Estimates, from a fitted model

ML-estimated band-gap energy [electronvolts]:
orthorhombic ZnCa$_{2}$O$_{3}$ (Immm) 4.7
CdSc$_{2}$ZrSe$_{6}$ 1.2
Ag$_{6}$ZnLi$_{2}$GeS$_{7}$ 1.9
Y0.4La0.6H3 2.2
KAg3S2 1.3
Sn$_{1.01}$As$_{0.0097}$Sb$_{0.0003}$Ga$_{0.01}$Te 0.25
GeMnS$_{3}$ 2.3
W$_{2}$ZnSr$_{2}$Se$_{5}$S$_{2}$ 1.5
Ni$_{0.84}$Fe$_{0.16}$O 3.7
SbRh$_{3}$Se$_{6}$ 0.49
BiCd$_{3}$O$_{4}$I 2.5
CsPb$_{2}$Cl$_{0.7}$Br$_{4.3}$ 3.7
In$_{3}$KTe$_{5}$ 1.4
AgYS$_{2}$ 2.6
PbCdSrS$_{4}$ 2.0
SiSe$_{0.04}$S$_{1.96}$ 3.4